Estimates, from a fitted model

Columns: ML-estimated characteristic Debye temperature [K]; ML-estimated melting point [K]; ML-estimated enthalpy of formation [eV/atom]; ML-estimated shear modulus G [gigapascals]
LaRu1.96Co0.04B2 is 345 1995 -0.52 63
La₃Sb₅Sc is 236 1795 -1.19 34
LuNi₄Ge₂ is 328 1528 -0.56 60
YNiAs₂ is 315 1561 -0.95 48
Lu3Ge4Au3 is 234 1463 -0.69 42
Ti3Al0.16Ga0.84 is 437 1709 -0.32 56
BaCdN is 206 1145 -0.42 26
Li₀.₃TaS₁.₉Se₀.₁ (P6₃/mmc) is 255 1621 -1.26 40
La3YbSb5 is 217 1788 -1.20 32
YV3B7 is 943 2714 -0.71 200
Tl₀.₉₄Nb₀.₂Mo₂.₈Se₃ is 183 1278 -0.50 20
Ag0.5Fe0.5 is 276 1327 0.25 42
InCu5Sn2 is 262 889 -0.04 37
Ge₇Ru₃ is 384 1490 -0.25 71
La₆CdSb₁₅ is 211 1356 -0.80 28
Si₀.₂Ir₀.₈ is 308 2090 -0.29 140
SmBiP₂O₈ is 390 1474 -2.67 47
ZrFe₂B₂C is 617 2072 -0.54 130
GdIn2Ir2 (I4/mmm) is 200 1786 -0.53 40
SrZnGeS₄ is 287 1311 -1.22 22
Fe₂.₆₄GeSe₁.₉₆Te₀.₀₄ is 256 1106 -0.29 29
KSrI₃ is 125 807 -1.85 6.9
TbSnS (I4/mmm) is 242 1614 -1.54 34
ZrZnAg₂ is 226 1312 -0.21 32
Co2GeO5 is 525 1700 -1.56 74
V₀.₆Nb₀.₄ is 313 2098 -0.06 40
ErAl2As2 is 306 1715 -0.83 41
TbNiC is 338 1837 -0.51 58
LiGe₂As₂ is 288 937 -0.25 28
Ba₃Gd₂Hf₄Se₁₆ is 206 1596 -1.77 26
TlCrSe₃ is 177 1032 -0.49 18
BaMg13 is 347 884 -0.04 20